Values estimated by a neural network (not calculations)

Q: What does ML-HSE give for the (100) surface of AgBiS2 [Pna21] (from the bulk band edges)?
A: The ionization energy is 5.68 eV.

Q: What does ML-HSE give for CdS4Zn3 [No. 215]?
A: The electronic permittivity is 5.20.